Si-Ge-Te glass (32 at.% Ge and 4 at.% Te, balance Si); ML-r2SCAN with HSE06's shift (remark: a learned potential made the glass; this method failed a lab check); predicted Eg (Tauc) 0.99 eV